Values estimated by a neural network for materials that may not exist (not calculations).

ML-r2SCAN run on MnCoSn₅ [P4/mmm] finished: L* value = 83.4
ML-r2SCAN run on Sr₂AlHO₃ [I4mm] finished: r2SCAN-calculated gap in the absence of spin-orbit effects = 4.08 eV
ML-r²SCAN+rVV10 run on Er12Ni2Hg3Au [F-43m] finished: average volume per atom = 24.8 A^3/atom
ML-r2SCAN run on Hf₅ReN₆ [P6₃/mcm] finished: average volume per atom = 11.4 A^3/atom
ML-r²SCAN with HSE06 band edges run on 3C-SiC(001)–VPd₃ interface (remark: this method failed a lab check) finished: ΦBp = 1.54 eV
ML-r2SCAN run on Ca₅RuZn₂ [Pbam] finished: interband ε2 averaged over 800–2500 nm = 35.7
ML-r2SCAN run on Hf2IrSn [P21/m] finished: ρ0λ product = 17.8 ×10⁻¹⁶ Ω m²
ML-r2SCAN run on La₃NiAu₂ [P2₁/m] finished: L* value = 80.3
ML-r2SCAN run on SrRh₂O₄ [Pnma], neutral vacancy on the O sublattice (V_O) finished: vacancy-induced change in total magnetic moment = 0.001 μB
ML-r²SCAN+rVV10 run on Nb2RhP6 [C2/m] finished: imaginary relative permittivity (2nk) at 633 nm = 16.2
ML-r2SCAN run on ScMg₁₅ [P6̄m2] finished: C11 = 71 GPa
ML-r2SCAN run on FeCoSi₄Ru₄Rh₂ [P1] finished: energy by which FM order is favored over the best competing order = -4 meV per magnetic atom
ML-r²SCAN+U run on ferric arsenate [P2/c], 300 K finished: lattice thermal conductivity including grain-boundary scattering (100 nm grains) = 8.6 W/(m K)
ML-r2SCAN run on Cu₆SbVS₈ [P4̄m2] finished: maximum piezoelectric strain constant in shear = 2.75 pC/N
ML-HSE06 run on calcium hexafluorotitanate [R3̄] finished: RI = 1.435
ML-r2SCAN run on ScPtAg [P1̄] finished: solar absorptance of an opaque sample = 46.0 %